Approximate values from a learned model for materials that may not exist (not calculations):

SrSe (Fm-3m), point defect N_Se, in the growth that favours it most | ML-r2SCAN+rVV10 with HSE06 band edges (remark: further charges may be stable) | formation energy at the VBM for charge state +2 0.94 eV
WO4Se (Ima2) | ML-r2SCAN | valence-band separation Ev1 − Ev2 0.299 eV
PbCa2S4 (Pbam) | ML-r2SCAN shifted to the HSE06 gap | E_onset (direct absorption, α = 10/μm) 2.28 eV
SiV4S8 (P21/m) | ML-HSEsol | spontaneous magnetization 0.004 T
F-43m BeTe(110) on P6/mmm NbB2(10-11), fit 2 | ML-r2SCAN+rVV10 | shortest nearest-neighbor distance across the interface 1.91 Å
AuAg5Pt6 (C2/m) | ML-r2SCAN | resistivity–mean free path product (ρλ) 10.2 ×10⁻¹⁶ Ω m²
AuAlO3 (Pmn21) | ML-r2SCAN | r²SCAN bandgap excluding SOC 1.59 eV
AlMg2SrMn2Zr3 (Amm2) | ML-r2SCAN | ωp,max 2.51 eV
SnIrBa (P-62m) | ML-r2SCAN | absorptive part ε2 of the interband dielectric function averaged from 800 to 2500 nm 27.3
Ca2Ge5N8 (Cc) | ML-HSE06 | cell volume per atom 13.5 A^3/atom
Al2Br5F21 (P2/c) | ML-r2SCAN shifted to the HSE06 gap | predicted energy difference ΔE (absorption onset minus band gap) 0.255 eV
MgS2O7 (P-1) | ML-r2SCAN | Pugh's ductility index (B/G) 1.55
P-3m1 MgBr2(0001) on F-43m InP(110) | ML-r2SCAN+rVV10 | shortest nearest-neighbor distance across the interface 3.55 Å
Cr3KSe3 (P63/m) | ML-r2SCAN | density-of-states mass of conduction electrons 3.4 m0
InNiLi2F7 (Imma) | ML-r2SCAN+U | incompressibility K 63 GPa
Mo2ScCuO8 (P-43m) | ML-r2SCAN + spin-orbit coupling | conduction-band spin splitting 0.0 meV
Hf2IrGe2 (C2/m) | ML-r2SCAN | 450 nm reflectance 47.4 %
Al3CuZn4 (P4/mmm) | ML-r2SCAN | resistivity–mean free path product (ρλ) 8.1 ×10⁻¹⁶ Ω m²
SmN (P63/mmc), at 300 K | ML-r2SCAN | lattice thermal diffusivity 12.5 mm²/s
tetragonal MoSi2(110)/cubic GaAs(110) stack | ML-r2SCAN+rVV10 | interface dipole -0.53 eV
CdMg2O4 (I-42d) | ML-r2SCAN | gap to the next-higher conduction band 0.66 eV
InCuSiS4 (Cmcm) | ML-r2SCAN + spin-orbit coupling | magnitude of the valence-band spin splitting 0.01 meV
Ca3Pt4Sn2 (C2/m) | ML-r2SCAN | 650 nm reflectance 55.3 %
CoCr4S8 (P-3m1) | ML-r2SCANh | spontaneous magnetization 0.506 T